Surrogate-model predictions

Fe4N(100) (Pm-3m)/SrPd2(110) (Fd-3m) interface
functional: ML-estimated r2SCAN+rVV10
work of separation (WoS): 3.09 J/m2

Tl(10-10) (P63/mmc)/Ca3SiO(110) (Pnma) interface
functional: ML-estimated r2SCAN+rVV10
remark: this method failed a lab check: work of separation
work of separation (WoS): 0.93 J/m2

R-3m CuCrO2(1-102) on C2/c Li3TaO4(001)
functional: ML-estimated r2SCAN+rVV10
work of separation (WoS): 1.66 J/m2

Mo2N(101) (I41/amd)/Ti2C(100) (Fd-3m) interface
functional: ML-estimated r2SCAN+rVV10
work of separation (WoS): 4.28 J/m2

LaZn(110) (Pm-3m)/Y3Ge5(001) (Fdd2) interface
functional: ML-estimated r2SCAN+rVV10
work of separation (WoS): 2 J/m2

YbIn(111) (Pm-3m)/PtIn2(111) (Fm-3m) interface
functional: ML-estimated r2SCAN+rVV10
work of separation (WoS): 1.9 J/m2

C2/m Ta2Te3(20-1) on C2/m TaSb2(001)
functional: ML-estimated r2SCAN+rVV10
work of separation (WoS): 1.21 J/m2

HoTl(110) (Pm-3m)/Cu(111) (Fm-3m) interface
functional: ML-estimated r2SCAN+rVV10
work of separation (WoS): 2.59 J/m2

YRh2(110) (Fd-3m)/GdAlO3(001) (Pnma) interface
functional: ML-estimated r2SCAN+rVV10
remark: this method failed a lab check: work of separation
work of separation (WoS): 2.12 J/m2

PdGe(011) (Pnma)/Ir3Si4(100) (Pnma) interface
functional: ML-estimated r2SCAN+rVV10
work of separation (WoS): 3.01 J/m2

Zr5Al3C(0001) (P63/mcm)/Ti3AlC2(0001) (P63/mmc) interface
functional: ML-estimated r2SCAN+rVV10
work of separation (WoS): 3.89 J/m2

Cu(100) (Fm-3m)/LaPt2(111) (Fd-3m) interface
functional: ML-estimated r2SCAN+rVV10
work of separation (WoS): 2.83 J/m2

TaIrTe4(001) (Pmn21)/WS2(0001) (P63/mmc) interface
functional: ML-estimated r2SCAN+rVV10
remark: this method failed a lab check: work of separation
work of separation (WoS): 0.26 J/m2

Ta3B2(110) (P4/mbm)/NbAs2(10-1) (C2/m) interface
functional: ML-estimated r2SCAN+rVV10
work of separation (WoS): 4.11 J/m2

MoC(10-10) (P-6m2)/ThSe2(101) (Pnma) interface
functional: ML-estimated r2SCAN+rVV10
remark: this method failed a lab check: work of separation
work of separation (WoS): 1.06 J/m2

Li(100) (Im-3m)/ScAlO3(100) (Pnma) interface
functional: ML-estimated r2SCAN+rVV10
remark: this method failed a lab check: work of separation
work of separation (WoS): 1.38 J/m2

Co2Si(100) (Pnma)/SrZrN2(10-14) (R-3m) interface
functional: ML-estimated r2SCAN+rVV10
remark: this method failed a lab check: work of separation
work of separation (WoS): 3.12 J/m2

AlSb(110) (F-43m)/LaAlO3(10-14) (R-3c) interface
functional: ML-estimated r2SCAN+rVV10
work of separation (WoS): 1.36 J/m2

Pm-3m RbCaF3(100) on F-43m AlSb(100)
functional: ML-estimated r2SCAN+rVV10
work of separation (WoS): 0.87 J/m2

Rb2PtS2(001) (Immm)/AgYTe2(001) (P-421m) interface
functional: ML-estimated r2SCAN+rVV10
work of separation (WoS): 0.38 J/m2

Pm-3m PrHg(111) on Fm-3m Co2MnSi(111)
functional: ML-estimated r2SCAN+rVV10
work of separation (WoS): 3.24 J/m2

Th(100) (Fm-3m)/Yb3Si5(10-11) (P-62m) interface
functional: ML-estimated r2SCAN+rVV10
work of separation (WoS): 2.46 J/m2

BaPd(010) (Cmcm)/YF3(010) (Pnma) interface
functional: ML-estimated r2SCAN+rVV10
remark: this method failed a lab check: work of separation
work of separation (WoS): 0.37 J/m2

NiSb2(010) (Pnnm)/Ir(100) (Fm-3m) interface
functional: ML-estimated r2SCAN+rVV10
work of separation (WoS): 2.93 J/m2